Rough figures, taken from calculations and perturbed at random

m-hafnium oxide, carbon-magnesium pair (C_O–Mg_Hf)
functional: approximate HSE06
remark: the host may rearrange around C_O–Mg_Hf(+4); C_O–Mg_Hf(+4) may not be converged
(4+/2+) defect level above the top of the valence band: 2.34 eV

silicon (Si), nitrogen-nitrogen pair (N_Si–N_Si)
functional: approximate HSE06
binding energy Eb (neutral defects, energy cost of separating the pair): 2.64 eV

quartz (silica) [P3₂21], boron-lithium pair (B_Si–Liᵢ)
functional: approximate HSE06
binding energy Eb ((B_Si-Liᵢ) (q = +1) from B_Si (q = 0) + Liᵢ (q = +1), energy cost of separating the pair): -0.34 eV

monoclinic zirconia, zirconium vacancy (V_Zr)
functional: approximate HSE06
remark: the host may rearrange around v_Zr(-1); v_Zr can rearrange into a lower defect
(-/4-) defect level above the top of the valence band: 2.44 eV

alpha-alumina, fluorine-hydrogen pair (F_O–Hᵢ)
functional: approximate HSE06
binding energy Eb ((F_O-Hᵢ) (q = +2) from F_O (q = +1) + Hᵢ (q = +1), energy cost of separating the pair): -0.56 eV

4H-SiC [P63mc], Si vacancy
functional: approximate HSE06
remark: v_Si(-4) may not be converged; v_Si can rearrange into a lower defect
(3-/4-) defect level above the top of the valence band: 2.89 eV